Machine-learning estimates, not calculations

Compound	Symmetry	System	Theory	Pairing energy (Fermi level at the host's own trapped hole's level, positive means attraction) [eV]
monoclinic HfO2	P2_1/c	O self-interstitial neighboring an As dopant on an O site (O_i–As_O)	estimated hybrid DFT (HSE06)	0.17